# Properties predicted by machine learning for real and hypothetical materials (not calculations)

## amorphous Si0.7Al0.3Se1.13N0.48 gate dielectric on 4H-SiC
ML-r2SCAN with hybrid band edges results
remark: a learned potential made the glass; this method failed a lab check
electron barrier: 1.3 eV

## amorphous Sc0.9Hf0.1O1.55 gate dielectric on GaN
ML-r2SCAN with hybrid band edges results
remark: a learned potential made the glass; this method failed a lab check
electron barrier: 1.7 eV

## amorphous Be0.7Pr0.3O1.15 gate dielectric on single-layer MoS2
ML-r2SCAN with hybrid band edges results
remark: a learned potential made the glass; this method failed a lab check; 4f levels left out
electron barrier: 3.7 eV

## amorphous Al0.9In0.1O1.29N0.14 gate dielectric on 4H-SiC
ML-r2SCAN with hybrid band edges results
remark: a learned potential made the glass; this method failed a lab check
electron barrier: -0.1 eV

## amorphous Ti0.8B0.2O1.38N0.35 gate dielectric on single-layer WS2
ML-r2SCAN with hybrid band edges results
remark: a learned potential made the glass; this method failed a lab check
electron barrier: 0.1 eV

## amorphous Zr0.8Si0.2O1.71N0.19 on 4H-SiC
ML-r2SCAN with hybrid band edges results
remark: a learned potential made the glass; this method failed a lab check
electron barrier: 0.5 eV

## amorphous Ta0.6Zr0.4O2.3 gate dielectric on 4H-SiC
ML-r2SCAN with hybrid band edges results
remark: a learned potential made the glass; this method failed a lab check
electron barrier: 0.3 eV

## amorphous Ba2Sc2Se5 gate dielectric on GaN
ML-r2SCAN with hybrid band edges results
remark: a learned potential made the glass; this method failed a lab check
electron barrier: 1.2 eV

## amorphous GaO1.29N0.14 gate dielectric on 4H-SiC
ML-r2SCAN with hybrid band edges results
remark: a learned potential made the glass; this method failed a lab check
electron barrier: -1.1 eV

## amorphous SiO0.44N1.04 gate dielectric on 4H-SiC
ML-r2SCAN with hybrid band edges results
remark: a learned potential made the glass; this method failed a lab check
electron barrier: 2.0 eV

## amorphous P0.8Al0.2O2.3 gate dielectric on SiGe
ML-r2SCAN with hybrid band edges results
remark: a learned potential made the glass; this method failed a lab check
electron barrier: 4.0 eV

## amorphous Er0.6Si0.4O1.7 gate dielectric on GaN
ML-r2SCAN with hybrid band edges results
remark: a learned potential made the glass; this method failed a lab check; 4f levels left out
electron barrier: 2.5 eV

## amorphous Zn0.6Ho0.4O1.2 gate dielectric on GaP
ML-r2SCAN with hybrid band edges results
remark: a learned potential made the glass; this method failed a lab check; 4f levels left out
electron barrier: -0.1 eV

## amorphous Hf0.5Zr0.5O1.45N0.36 gate dielectric on GaAs
ML-r2SCAN with hybrid band edges results
remark: a learned potential made the glass; this method failed a lab check
electron barrier: 1.3 eV

## amorphous Tb0.5Dy0.5O1.09N0.27 gate dielectric on 4H-SiC
ML-r2SCAN with hybrid band edges results
remark: a learned potential made the glass; this method failed a lab check; 4f levels left out
electron barrier: -0.2 eV

## amorphous Nd0.6Hf0.4O1.46N0.16 gate dielectric on 4H-SiC
ML-r2SCAN with hybrid band edges results
remark: a learned potential made the glass; this method failed a lab check; 4f levels left out
electron barrier: 0.3 eV

## amorphous Mg0.7Be0.3O1 on 4H-SiC
ML-r2SCAN with hybrid band edges results
remark: a learned potential made the glass; this method failed a lab check
electron barrier: 0.4 eV

## amorphous ZnO gate dielectric on Ge7Sn
ML-r2SCAN with hybrid band edges results
remark: a learned potential made the glass; this method failed a lab check
electron barrier: 0.5 eV

## amorphous Al0.9Mg0.1O1.45 gate dielectric on 4H-SiC
ML-r2SCAN with hybrid band edges results
remark: a learned potential made the glass; this method failed a lab check
electron barrier: 0.9 eV

## amorphous Ti0.7Ta0.3O1.56N0.39 on Ge
ML-r2SCAN with hybrid band edges results
remark: a learned potential made the glass; this method failed a lab check
electron barrier: 0.9 eV

## amorphous Si1O1.22N0.52 on monolayer WSe2
ML-r2SCAN with hybrid band edges results
remark: a learned potential made the glass; this method failed a lab check
electron barrier: 1.9 eV

## amorphous ZrxTi1−xO2 (x = 0.7) gate dielectric on 4H-SiC
ML-r2SCAN with hybrid band edges results
remark: a learned potential made the glass; this method failed a lab check
electron barrier: 0.0 eV

## amorphous MgZrO3 gate dielectric on Si
ML-r2SCAN with hybrid band edges results
remark: a learned potential made the glass; this method failed a lab check
electron barrier: 1.5 eV

## amorphous Y2O3 gate dielectric on Ge
ML-r2SCAN with hybrid band edges results
remark: a learned potential made the glass; this method failed a lab check
electron barrier: 2.4 eV